A fitted model's guesses for materials that may not exist (not simulated directly).

ML-QSGW predicts that Al2LuYAc4O12 in Pc, no. 7 has an estimated band gap of 7.76 eV.
ML-r2SCAN gives MnCd2P2 in P-3m1 an incompressibility of 67 GPa.
ML-r2SCAN+rVV10 with HSE06 band edges predicts that a tetragonal Ba3In2O6(001)/hexagonal InGaO3(10-10) junction has a ΔEv (film relative to the substrate) of 0.76 eV.
ML-r2SCAN predicts that the Si_Fe–Fe_Si double antisite in Fe3V2Si in P6_3/mmc, no. 194 (charge: 0) has an E_f (close antisite pair) of 0.64 eV.
ML-r2SCAN+rVV10 predicts that Cs4AuBr3 in F222 has a hole mass of 3.9 m_0.
ML-r2SCAN+U+rVV10 gives PbF2Cl2 in C2/c, no. 15 a hole mass of 3.6 m_0.
ML-r2SCAN predicts that AuIr3Sc in Immm, no. 71 has an estimated band gap of 0.00 eV.
ML-r2SCAN with HSE06's shift gives glassy Si33.3B6.3O29N31.4 (remark: a learned potential made the glass; this method failed a lab check) an estimated Tauc optical gap of 5.00 eV.
ML-r2SCAN predicts that a neutral vacant C site in ReTi5C6 in P-62m, no. 189 (C-rich growth conditions) has a formation energy of 0.09 eV.
ML-r2SCAN gives Sn6Nb6Ca in P6/mmm, no. 191 an incompressibility of 118 GPa.
ML-r2SCAN+rVV10 with HSE06 band edges gives a vacant O site in bismuth oxyiodide in P4/nmm, no. 129 (optimal growth conditions for forming the defect) (remark: further charges may be stable) a defect formation energy with EF halfway between the VBM and CBM of 0.47 eV.
ML-r2SCAN predicts that the (001) surface of Zr5MnFe7Sn2 in P4/mmm has a surface energy σ of 1.58 J/m².
ML-r2SCAN+rVV10 gives the (001) facet of Sn3Sc5Tm5Sb3 in Fmmm, no. 69 an electron work function of 3.07 eV.
ML-r2SCAN predicts that PtMgRaO3 in C2/m, no. 12 has a modulus of elasticity in shear of 43.1 GPa.
ML-HSE06 gives GaSbO3 in P2/m an estimated band gap of 3.57 eV.
ML-HSE06 gives the (10-10) surface of Mg(OH)Cl in P63mc (from the bulk band edges) a VBM depth below vacuum of 8.62 eV.
ML-r2SCAN predicts that the (100) facet of W3MoV in P2/c, no. 13 has a surface energy σ of 3.54 J/m².
ML-r2SCAN+rVV10 predicts that glassy Zr-Nb-Ba-O (cation ratio Zr:Nb:Ba = 64:23:13) (remark: a learned potential made the glass) has an E of 103 GPa.
ML-RPBE predicts that the (13-1) surface of Sr5O3 in C2/m has a DFT (RPBE) adsorption energy for O* of -2.42 eV.
ML-HSE06 gives the (201) facet of silver vanadium phosphorus oxide in C2/m, no. 12 (from the bulk band edges) a VBM depth below vacuum of 7.75 eV.
ML-HSE06 gives VAg2O3F in Pm, no. 6 an estimated band gap of 2.71 eV.
ML-r2SCAN+rVV10 gives In2Te2Se in Cc, no. 9 an estimated band gap of 1.16 eV.
ML-r2SCAN predicts that the (101) facet of PtCo2Sc5 in I4/mcm, no. 140 has a surface energy σ of 1.41 J/m².
ML-r2SCAN predicts that yttrium niobate in P2_1/c, no. 14 (remark: without LO-TO splitting) has an ω_max(Γ) of 838 cm^-1.
ML-r2SCAN+rVV10 predicts that glassy germanium-silicon-tellurium-selenium (37 at.% Ge, 14 at.% Si, 23 at.% Te and 26 at.% Se) (remark: a learned potential made the glass) has an E of 29.0 GPa.
ML-r2SCAN+rVV10 predicts that GaNb3O14As2 in R-3m, no. 166 has an incompressibility of 123 GPa.
ML-r2SCAN predicts that MoZn4N4 in P1, no. 1 has an estimated band gap of 0.00 eV.
ML-r2SCAN with hybrid band edges gives Ga0.7Ta0.3O1.8 in contact with 4H-SiC (remark: a learned potential made the glass; this method failed a lab check) a ΔEc (insulator relative to the semiconductor) of 0.05 eV.
ML-HSE06 predicts that Ti4Hf9B8N3 in P2/c, no. 13 has an estimated band gap of 0.00 eV.
an ML model of a learned potential predicts that glassy silicon-arsenic-selenium (17 at.% Si, 34 at.% As and 49 at.% Se) has a mass per unit volume of 3.66 g/cm^3.
ML-HSE06 gives Ti4AlN3 in R3m, no. 160 an estimated band gap of 0.00 eV.
ML-r2SCAN+rVV10 predicts that SnHg2Cu2Se5 in P1, no. 1 has an incompressibility of 58 GPa.